Surrogate-model predictions

Within surrogate r2SCAN+rVV10, the CoAl(110)–pseudobrookite-structured Ta₃N₅(011) interface (remark: this method failed its lab check) is found to have a work of separation (WoS) of 1.64 J/m^2.
Within surrogate r2SCAN+rVV10, the Pm3̄m AuZn(100)/I4/mmm Gd₂BiO₂(001) interface is found to have a work of interfacial separation of 2.51 J/m^2.
Within surrogate r2SCAN+rVV10, the Fd3̄m ZrW₂(111)/R3̄m NaRhO₂(0001) interface (remark: this method failed a lab check: work of separation) is found to have a work of interfacial separation of 1.96 J/m^2.
Within surrogate r2SCAN+rVV10, the Fd3̄m La₂Hf₂O₇(110)/Pm3̄m K₃AuO(110) interface is found to have a work of interfacial separation of 0.94 J/m^2.
the Pm3̄m SrTl(100)/P2₁/c MoO₂(010) interface was studied in surrogate r2SCAN+rVV10, where its work of interfacial separation equals 2.24 J/m^2.
Within surrogate r2SCAN+rVV10, the R3̄ SbI₃(011̄2)/R3̄m KSmS₂(0001) interface is found to have a work of interfacial separation of 0.31 J/m^2.
Within surrogate r2SCAN+rVV10, the Pm3̄m LaCd(111)/C2/c Nb₂O₅(100) interface (remark: this method failed a lab check: work of separation) is found to have a work of interfacial separation of 2.14 J/m^2.
the Pm3̄m MgPd(110)/R3̄c Cr₂O₃(0001) interface was studied in surrogate r2SCAN+rVV10 (remark: this method failed a lab check: work of separation), where its work of interfacial separation equals 2.47 J/m^2.
Within surrogate r2SCAN+rVV10, the Pm3̄m TlCl(110)/F4̄3m GaP(110) interface is found to have a work of interfacial separation of 0.68 J/m^2.
the R3̄m HgIn(101̄4)/Pnnm OsSb₂(110) interface was studied in surrogate r2SCAN+rVV10 (remark: this method failed a lab check: work of separation), where its work of interfacial separation equals 1.37 J/m^2.
Within surrogate r2SCAN+rVV10, the Os(0001)–rhombohedral MoB2-structured MoB₂(101̄4) interface (remark: this method has passed no lab check, and failed one on pairs that react) is found to have a work of separation (WoS) of 4.42 J/m^2.
the P6₃mc BeO(0001)A/P6₃/mmc BaNiO₃(101̄0) interface was studied in surrogate r2SCAN+rVV10, where its work of interfacial separation equals 1.09 J/m^2.